{"compound": "SrCd2", "space_group": "#74", "method": "ML-r²SCAN", "intrinsic resistivity at 300 K [μΩ cm]": 30.2}
{"compound": "BaPt", "space_group": "P63/mmc", "method": "ML-r²SCAN", "intrinsic resistivity at 300 K [μΩ cm]": 29.4}
{"compound": "CaRu2As2", "space_group": "I4/mmm", "method": "ML-r²SCAN", "intrinsic resistivity at 300 K [μΩ cm]": 22.1}
{"compound": "Ti2PdIn", "space_group": "#11", "method": "ML-GGA-PBEsol", "intrinsic resistivity at 300 K [μΩ cm]": 74}
{"compound": "Nb3Ir", "space_group": "#223", "method": "ML-r²SCAN", "intrinsic resistivity at 300 K [μΩ cm]": 31.9}
{"compound": "LuTi3Be4Ge4", "space_group": "#111", "method": "ML-r²SCAN", "intrinsic resistivity at 300 K [μΩ cm]": 24.6}
{"compound": "Sc3V4Zn2N10", "space_group": "P-3m1", "method": "ML-GGA-PBEsol", "intrinsic resistivity at 300 K [μΩ cm]": 123}
{"compound": "Ca6Y7Pt5Se11", "space_group": "#187", "method": "ML-r²SCAN", "intrinsic resistivity at 300 K [μΩ cm]": 70}
{"compound": "Cr2Si", "space_group": "Pnma", "method": "ML-r²SCAN", "intrinsic resistivity at 300 K [μΩ cm]": 77}
{"compound": "Hf2Ir5Si3", "space_group": "#36", "method": "ML-r²SCAN", "intrinsic resistivity at 300 K [μΩ cm]": 123}
{"compound": "Zr4CAs3", "space_group": "#166", "method": "ML-r²SCAN", "intrinsic resistivity at 300 K [μΩ cm]": 40.8}
{"compound": "BaNiZn3", "space_group": "#221", "method": "ML-r²SCAN", "intrinsic resistivity at 300 K [μΩ cm]": 33.8}